Output of a DFT surrogate for materials that may not exist

| Formula | Symmetry | Functional | Remark | Predicted band gap [eV] |
|---|---|---|---|---|
| silver beryllium tin sulfide Ag2BeSnS4 | I-42m, #121 | ML-HSE06 | - | 1.4 |
| calcium copper silver antimonide Ca2CuAg3Sb5 | C2/m, #12 | ML-HSE06 | - | 0.0 |
| zirconium iron aluminum boride Zr2Fe5AlB2 | Pbam, #55 | ML-HSE06 | - | 0.0 |
| Be3Al8B4Se7S14 | C2/m | ML-HSE06 | - | 2.8 |
| CsScS2O8 | C2/m | ML-HSE06 | - | 6.4 |
| Ga2InRhO6 | P21/m | ML-HSE06 | - | 2.7 |
| NiNb3O2Cl7 | C2/c, #15 | ML-HSE06 | - | 1.6 |
| CsRb3Cd4Br6Cl6 | P21, #4 | ML-GW (G0W0 from HSE06) | - | 5.5 |
| Ca3YAl8 | R3m | ML-HSE06 | - | 0.0 |
| BaZnSnSe4 | I222 | ML-QSGW | - | 3.5 |
| Fr4Np4MnV2Cl22 | P-1, #2 | ML-HSE06 | - | 2.8 |
| Ag6Pd2S8O21 | Cmce, #64 | ML-DD-RSH-CAM with spin-orbit coupling | - | 4.2 |
| Ti3PbSe2S5 | P21/c, #14 | ML-HSE06 | - | 0.8 |
| BaLaYGeN4 | P-1, #2 | ML-GW (G0W0 from r2SCAN) | - | 2.7 |
| Ba4La6Al2As2Br7 | P1 | ML-HSE06 | - | 0.0 |
| Ba5Si8O21 | Cc, #9 | ML-HSE06 | - | 6.2 |
| Lu3Mg7TiPN8 | Cm, #8 | ML-HSE06 | - | 2.0 |
| Cs2(SeH)I | P21/m, #11 | ML-HSE06 | - | 4.1 |
| SmZnAsO | P63/m, #176 | ML-GW (G0W0 from r2SCAN) | 4f levels left out | 2.0 |
| strontium magnesium sulfide Sr2MgS3 | Pnma, #62 | ML-HSE06 | - | 3.6 |
| Rb10MnAl9O20(OH)4 | P21, #4 | ML-HSE06 | - | 2.2 |
| lithium strontium gallium nitride LiSrGaN2 | P-1, #2 | ML-GW (G0W0 from r2SCAN) | - | 3.4 |
| barium platinum germanide Ba2PtGe | P21/m, #11 | ML-HSE06 | - | 0.0 |
| neodymium cadmium telluride Nd5CdTe4 | I4/m, #87 | ML-HSE06 | 4f levels left out | 0.0 |
| Zn6PtO4F7 | Cc, #9 | ML-HSE06 | - | 2.3 |
| potassium nickel palladium oxide K2NiPd2O6 | C2/m, #12 | ML-HSE06 | - | 2.8 |
| C18H18ClFeAs | P-1, #2 | ML-HSE06 | - | 4.3 |
| Co5Ga3Ge2 | Cmcm | ML-HSE06 | - | 0.0 |
| CsInF4 | Pnna | ML-HSE06 | - | 6.5 |
| rubidium silver rhenium oxide RbAgRe2O8 | C2/m, #12 | ML-HSE06 | - | 4.4 |
| PtSn2Br2 | C2/m | ML-HSE06 | - | 0.2 |
| calcium ruthenium hydride Ca2RuH6 | Fm-3m, #225 | ML-DD-r2SCANH with spin-orbit coupling | - | 4.7 |